Neural-network predictions for materials that may not exist.

Sc5Zn4Sb [P4/mmm] by ML-r²SCAN -> longitudinal sound speed 5.1 km/s